Estimates from a network trained on simulations for materials that may not exist (not simulated directly):

## Ta2O5-GeO2-TiO2-HfO2 glass (molar ratio 53.8:16.9:15.4:13.8)
ML-r2SCAN+rVV10 results
remark: a learned potential made the glass
density (d): 7.0 g/cm³

## In2O3-Al2O3-ZrO2 glass (molar ratio 48.2:27.2:24.6)
ML-r2SCAN+rVV10 results
remark: a learned potential made the glass
density (d): 5.6 g/cm³

## In2O3-Ga2O3-SiO2 glass (molar ratio 33.9:31.4:34.7)
ML-r2SCAN+rVV10 results
remark: a learned potential made the glass
density (d): 5.3 g/cm³

## As31Se28Te24Mg17 glass
ML-r2SCAN+rVV10 results
remark: a learned potential made the glass
density (d): 4.7 g/cm³

## glassy B35Ta34Zr31
ML-r2SCAN meta-GGA results
remark: a learned potential made the glass
density (d): 10.0 g/cm³

## Ga2O3-Ta2O5 glass (molar ratio 58:42)
ML-r2SCAN+rVV10 results
remark: a learned potential made the glass
density (d): 6.3 g/cm³

## Si0.83Y0.17O1.28N0.43 glass
ML-r2SCAN+rVV10 results
remark: a learned potential made the glass
density (d): 3.0 g/cm³

## amorphous Si87Ca13 oxynitride with 65% N
ML-r2SCAN+rVV10 results
remark: a learned potential made the glass
density (d): 2.9 g/cm³

## Si51Zr33Ti16 glass
ML-r2SCAN meta-GGA results
remark: a learned potential made the glass
density (d): 5.1 g/cm³

## B2O3-SiO2-GeO2-P2O5 glass (molar ratio 40.1:33.6:20.4:5.8)
ML-r2SCAN+rVV10 results
remark: a learned potential made the glass
density (d): 2.3 g/cm³

## amorphous In49Ga33Zn18 oxide
ML-r2SCAN+rVV10 results
remark: a learned potential made the glass
density (d): 6.2 g/cm³

## Se73As12In12Ag3 glass
ML-r2SCAN+rVV10 results
remark: a learned potential made the glass
density (d): 4.9 g/cm³

## glassy Co42Ta40Al18
ML-r2SCAN meta-GGA results
remark: a learned potential made the glass
density (d): 11.9 g/cm³

## La2O3-Li2O-P2O5-MgO glass (molar ratio 48.5:37.9:7.8:5.8)
ML-r2SCAN+rVV10 results
remark: a learned potential made the glass
density (d): 5.2 g/cm³

## amorphous Ga59Si19Cu15In7 oxide
ML-r2SCAN+rVV10 results
remark: a learned potential made the glass
density (d): 4.7 g/cm³

## amorphous In35Zn31Si20Sn14 oxide
ML-r2SCAN+rVV10 results
remark: a learned potential made the glass
density (d): 5.6 g/cm³